Machine-learning estimates, not calculations

We ran estimated r2SCAN+rVV10 on Cu3Au(111) in contact with ZrO2(001) (tetragonal zirconia type) (remark: this method failed a lab check: a work of adhesion's change between two substrates) and found that its interfacial work of separation is 0.83 J m-2. When the tetragonal Mo3B2(201)/orthorhombic VB(010) interface is calculated with estimated r2SCAN+rVV10, the interfacial work of separation is 5.35 J m-2. We ran estimated r2SCAN+rVV10 on P63/mmc MnSb(10-10) on P6/mmm BaAg5(0001) and found that its interfacial work of separation is 1.34 J m-2. When the cubic NiMnSb(100)/cubic AlSb(100) interface is calculated with estimated r2SCAN+rVV10 (remark: this method failed a lab check: work of separation), the interfacial work of separation is 2.14 J m-2. When the cubic VN(100)/InSe(0001) (P6_3/mmc) interface is calculated with estimated r2SCAN+rVV10 (remark: this method failed a lab check: work of separation), the interfacial work of separation is 0.45 J m-2. When the cubic NaI(110)/tetragonal HfO2(100) interface is calculated with estimated r2SCAN+rVV10, the interfacial work of separation is 0.69 J m-2. When the orthorhombic YCrO3(100)/hexagonal BeO(10-10) interface is calculated with estimated r2SCAN+rVV10, the interfacial work of separation is 1.18 J m-2. When the tetragonal MoSi2(101)/orthorhombic Ti3B4(001) interface is calculated with estimated r2SCAN+rVV10, the interfacial work of separation is 3.96 J m-2. When Pt(001) in contact with MoN-terminated δ-MoN-type MoN(11−20) is calculated with estimated r2SCAN+rVV10 (remark: this method has passed no lab check, and failed one on pairs that react), the interfacial work of separation is 4.18 J m-2. We ran estimated r2SCAN+rVV10 on R-3m RbLuS2(0001) on P-3m1 Pd3P2S8(0001) and found that its interfacial work of separation is 0.41 J m-2. We ran estimated r2SCAN+rVV10 on the cubic Ti3AlN(110)/hexagonal TaSi2(0001) interface and found that its interfacial work of separation is 4.51 J m-2. We ran estimated r2SCAN+rVV10 on the orthorhombic HfSi(210)/hexagonal CoSn(10-10) interface and found that its interfacial work of separation is 2.78 J m-2. We ran estimated r2SCAN+rVV10 on Fm-3m Ca(111) on I4/mcm Zr2Si(101) and found that its interfacial work of separation is 1.8 J m-2. We ran estimated r2SCAN+rVV10 on Cr(110) in contact with Pd-terminated delafossite-type PdCoO2(0001) (remark: this method has passed no lab check, and failed one on pairs that react) and found that its interfacial work of separation is 5.64 J m-2. When P-3m1 Sc2C(01-11) on C2/c ZnSiO3(110) is calculated with estimated r2SCAN+rVV10 (remark: this method failed a lab check: work of separation), the interfacial work of separation is 2.32 J m-2. When RuAl(110) in contact with TaN-terminated TaN(0001) (ε-TaN type) is calculated with estimated r2SCAN+rVV10 (remark: this method has passed no lab check, and failed one on pairs that react), the interfacial work of separation is 2.77 J m-2.